ML-r2SCAN+rVV10 shifted to the HSE06 gap predicts that C13H16TlFN2 (No. 2) has a refractive index extrapolated to infinite wavelength of 1.77.
ML-r2SCAN+rVV10 shifted to the HSE06 gap predicts that C16H28Cl2N4CoO8 (No. 2) has a refractive index extrapolated to infinite wavelength of 1.62.
ML-r2SCAN+rVV10 shifted to the HSE06 gap gives Ba2Ca2P2S (I4/mmm) a refractive index extrapolated to infinite wavelength of 2.70.
ML-r2SCAN shifted to the HSE06 gap + spin-orbit coupling predicts that K2TlBiF6 (No. 225) has a refractive index extrapolated to infinite wavelength of 1.63.
ML-r2SCAN+U shifted to the HSE06 gap predicts that In4Cr2O7 (No. 5) has a refractive index extrapolated to infinite wavelength of 2.61.
ML-r2SCAN+rVV10 shifted to the HSE06 gap gives Hg4I3BrO12 (No. 10) a refractive index extrapolated to infinite wavelength of 2.11.
ML-r2SCAN shifted to the HSE06 gap predicts that KRbLu4F14 (No. 146) has a refractive index extrapolated to infinite wavelength of 1.499.
ML-r2SCAN shifted to the HSE06 gap predicts that BaSrTiGeO6 (No. 216) has a refractive index extrapolated to infinite wavelength of 2.13.
ML-r2SCAN+rVV10 shifted to the HSE06 gap predicts that C8H10Br2 (No. 15) has a refractive index extrapolated to infinite wavelength of 1.78.
ML-r2SCAN shifted to the HSE06 gap + spin-orbit coupling gives Hf15SiBi4B6Te15O32 (No. 146) a refractive index extrapolated to infinite wavelength of 2.77.
ML-r2SCAN shifted to the HSE06 gap + spin-orbit coupling predicts that Fr5NaI6 (C2/m) has a refractive index extrapolated to infinite wavelength of 1.75.
ML-r2SCAN+rVV10 shifted to the HSE06 gap predicts that Hg2SiS4 (No. 121) has a refractive index extrapolated to infinite wavelength of 2.51.
ML-r2SCAN+rVV10 shifted to the HSE06 gap predicts that BaSrCl4 (No. 186) has a refractive index extrapolated to infinite wavelength of 1.71.
ML-r2SCAN shifted to the HSE06 gap gives Ba3SrO8 (No. 98) a refractive index extrapolated to infinite wavelength of 1.82.
ML-r2SCAN shifted to the HSE06 gap predicts that Al3Tl3Te2Ru4O19 (R32) has a refractive index extrapolated to infinite wavelength of 2.49.
ML-r2SCAN+rVV10 shifted to the HSE06 gap gives RbInAl2I8 (No. 148) a refractive index extrapolated to infinite wavelength of 2.00.